Formula & Theory & Remark & Work of separation [J/m²] \\
\hline
monoclinic MoO$_2$(10-1) deposited on Y$_3$Ge$_4$(001) & ML-r²SCAN+rVV10 & this method failed a lab check & 2.03 \\
Pd$_5$B$_2$(100) deposited on Cr(111) & ML-r²SCAN+rVV10 & this method failed a lab check & 3.99 \\
P63/mmc Ti2AlN(0001) on Pnma TiSi(110) & ML-r²SCAN+rVV10 & this method failed a lab check & 3.85 \\
SrMg(110) deposited on BiGaO$_3$(001) & ML-r²SCAN+rVV10 & this method failed a lab check & 2.03 \\
AuSn$_4$(001) deposited on ScPdSb(110) & ML-r²SCAN+rVV10 & this method failed a lab check & 1.44 \\
PtCoO$_2$(01-12) deposited on cubic TaN(100) & ML-r²SCAN+rVV10 & this method failed a lab check & 2.89 \\
YAg(110) deposited on Mg$_2$SiO$_4$(010) & ML-r²SCAN+rVV10 & this method failed a lab check & 1.67 \\
Pm(0001) deposited on SnO(001) & ML-r²SCAN+rVV10 & this method failed a lab check & 1.17 \\
GaSb(110) deposited on hexagonal CdSe(11-20) & ML-r²SCAN+rVV10 & this method failed a lab check & 0.77 \\
Ga$_2$AsP(100) [zincblende (110)] deposited on SiS$_2$(010) & ML-r²SCAN+rVV10 & this method failed a lab check & 0.20 \\
Co$_2$Si(001) deposited on cubic CuI(110) & ML-r²SCAN+rVV10 & this method failed a lab check & 1.33 \\
SiC(111)B [F-43m] deposited on MgTe$_2$(100) & ML-r²SCAN+rVV10 & this method failed a lab check & 1.70 \\
P3121 BiPO4(10-10) on P63/mmc MoTe2(0001) & ML-r²SCAN+rVV10 & this method failed a lab check & 0.18 \\
monoclinic Al$_2$O$_3$(100) deposited on cubic C(110), coincidence cell 2 & ML-r²SCAN+rVV10 & this method failed a lab check & 0.67 \\
Fm-3m Ag(111) on Pm-3m KZnF3(110), fit 2 & ML-r²SCAN+rVV10 & this method failed a lab check & 0.50 \\
Cu$_3$VS$_4$(110) deposited on rhombohedral MoS$_2$(0001) & ML-r²SCAN+rVV10 & this method failed a lab check & 0.49 \\
Li(110) deposited on NbSe$_3$(10-1) & ML-r²SCAN+rVV10 & this method failed a lab check & 1.78 \\
TiPtGe(110) deposited on SnO$_2$(100), coincidence cell 2 & ML-r²SCAN+rVV10 & this method failed a lab check & 2.83 \\
MgAu(100) deposited on Ti$_2$C(100) & ML-r²SCAN+rVV10 & this method failed a lab check & 2.62 \\
P63/mmc Sr(0001) on Cmc21 WP2(111) & ML-r²SCAN+rVV10 & this method failed a lab check & 2.29 \\
CoSi(100) deposited on AlGaAs$_2$(001) [zincblende (100)] & ML-r²SCAN+rVV10 & this method failed a lab check & 1.58 \\
Ibam SiSe2(010) on Fd-3m LaNi2(111) & ML-r²SCAN+rVV10 & this method failed a lab check & 1.78 \\
P-62m CaAgAs(0001) on P42/mnm TiO2(110) & ML-r²SCAN+rVV10 & this method failed a lab check & 1.24 \\
Fm-3m CsF(100) on P63/mmc WS2(0001) & ML-r²SCAN+rVV10 & this method failed a lab check & 0.24 \\